Nb14V2CrMo2W (F-43m) by ML-DFT (r2SCAN) => plasma frequency 4.0 eV
a-Si0.43Al0.42La0.15Ox by ML-hybrid DFT (HSE06) (remark: a learned potential made the glass) => estimated bandgap with tail states 5.6 eV
Cu4MnTe4(111) slab (I-42m) by ML-DFT (r2SCAN) => E_surf 0.4 J/m2
Rb3MgGa2CoNi2F18 (P-1) by ML-r²SCAN+U => conduction-band effective mass 33 m_0
RbAlCdSiAs4 (Cc) by ML-DFT (r2SCAN) => total (electronic + ionic) dielectric constant 12
tetragonal FePt (101) on monoclinic HgCdO2 (100) by ML-r²SCAN+rVV10 (remark: this method failed a lab check) => work of interfacial separation 2.0 J/m2
Co2NiAlC (P4/mmm) by ML-DFT (r2SCAN) => B0 219 GPa
Zr3Ta2BeNbZn3(104) slab (P4/mmm) by ML-DFT (r2SCAN) => fluorine adsorption energy calculated with the r²SCAN functional -2.7 eV
amorphous Si51P18B17Al14 oxide by ML-r²SCAN+rVV10 (remark: a learned potential made the glass) => density ρ 2.2 g/cc
Tl2SnF6 (P-3m1) by ML-DFT (r2SCAN) (remark: without LO-TO splitting) => highest-frequency Γ mode without LO–TO splitting 556 cm^-1
MgHgSn2As4 (I-4), Zn on Hg's site by ML-r²SCAN+rVV10 with HSE06 band edges (remark: further charges may be stable) => acceptor ionization energy (-/0) 0.9 eV
BaTiO3/AgSbO3 on CaZrO3(001) by an ML model of a dielectric-dependent hybrid with spin–orbit coupling (remark: this method failed a lab check) => ΔEc (AgSbO3 relative to BaTiO3) -1.7 eV
Mg2ZnTe3 (Fdd2), magnesium vacancy diffusion, ion charge: 2, path: the easiest by ML-HSE06 on a learned potential's paths => migration barrier Em 0.7 eV
Na2AgNbS4 (Fddd) by ML-G0W0 with spin-orbit coupling => estimated bandgap energy 3.5 eV
tetragonal AgAuF4 (110) on cubic Ge (100), lattice match 2 by ML-r²SCAN+rVV10 (remark: this method failed a lab check) => work of interfacial separation 1.8 J/m2
GaFeSiNiS3O3 (C2/m) by ML-r²SCAN+U => effective mass of holes 2.0 m_0
LaPrGd2Cu2RuO10 (P2_1) by ML-r²SCAN+U (remark: 4f levels left out) => estimated bandgap energy 0.5 eV
Sr2YPtO6 (P2_1/c) by ML-DFT (r2SCAN) => B0 149 GPa
Li2MnSn2Se2S4 (P4/nmm) by ML-r²SCANh (remark: without LO-TO splitting) => highest-frequency Γ mode without LO–TO splitting 390 cm^-1
a-Lu–Si–N (41 at.% Lu, 36 at.% Si and 23 at.% N) by ML-DFT (r2SCAN) (remark: a learned potential made the glass; the modulus is about 15% above a fully relaxed glass's) => Young's modulus 112 GPa
GaSb0.5As0.5/In0.75Ga0.25P0.625Sb0.375 heterostructure on a (001) InP substrate by ML-HSE06 with spin–orbit coupling (remark: this method failed a lab check) => ΔEv (GaAs0.5Sb0.5 relative to In0.75Ga0.25P0.625Sb0.375) 0.1 eV
Ag2MgTe2 (C2/m) by ML-hybrid DFT (HSE06) => estimated bandgap energy 1.0 eV
PdPtAuAg (P4mm) by ML-DFT (r2SCAN) => shear modulus 43 GPa
a-La0.6Lu0.4O1.5/Ge by ML-r²SCAN with hybrid band edges (remark: a learned potential made the glass; this method failed a lab check) => ΔEc (La0.6Lu0.4O1.5 relative to Ge) 2.8 eV
Gd3MnFe7Si6B2 (Amm2) by ML-DFT (r2SCAN) => plasma frequency 1.8 eV
ScRhPdCu (Pmmm), (114) surface by ML-DFT (r2SCAN) => work function Φ 4.3 eV
Re (0001) coating on fluorite-structured CaF2 (110) by ML-r²SCAN+rVV10 with HSE06 band edges => n-type Schottky barrier height 4.1 eV
TiSi2AsPS2 (C2/m) by ML-HSE06+D3 => estimated bandgap energy 0.6 eV
MgIn10Se10S6 (R3m) by ML-DD-RSH-CAM with spin-orbit coupling => estimated bandgap energy 1.2 eV
In0.1875Al0.8125As0.5625P0.4375/AlAs0.875P0.125 on AlAs0.6875Sb0.3125(001) by ML-HSE06 with spin–orbit coupling (remark: this method failed a lab check) => ΔEc (AlAs0.875P0.125 relative to In0.1875Al0.8125As0.5625P0.4375) 0.0 eV
Zr2Ir2BiSb (Pm), Bi vacancy by ML-r²SCAN with HSE06 band edges (remark: further charges may be stable) => (0/+) thermodynamic transition level above the valence band edge 0.4 eV
PdB2C5Br (Pnma) by ML-hybrid DFT (HSE06) => estimated bandgap energy 0.2 eV